Estimated by a model fitted to DFT

ML-predicted HSE06 run on α-Al2O3 [R-3c], Y on Al's site next to interstitial Na (remark: shallow levels aren't counted) finished: position of the +1/-1 level above the VBM = 7.31 eV